Estimated by a model fitted to DFT

With ML-HSE06, we obtain for Ba on Si's site next to In on Si's site in diamond cubic Si [Fd-3m] a binding energy E_b (Ba_{Si} (q = +1) + In_{Si} (q = -1) ⇌ (Ba_{Si}–In_{Si}) (q = 0), energy released on pairing) of 1.41 eV.

Calculations on the Te_{O}-Li_{Al} associate in alpha-aluminium oxide with ML-estimated HSE06 yield a binding energy E_b (neutral defects, energy released on pairing) of 4.21 eV.

Calculations on the Y_{Hf}-As_{O} associate in monoclinic hafnium dioxide [P21/c] with ML-predicted HSE06 yield a binding energy E_b (As_{O} (q = +2) + Y_{Hf} (q = -1) ⇌ (As_{O}–Y_{Hf}) (q = +1), energy released on pairing) of 0.77 eV.

With ML-predicted HSE06, we obtain for the Ti_{Ga}-B_{Ga} associate in wurtzite gallium(III) nitride a binding energy E_b (neutral defects, energy released on pairing) of 0.15 eV.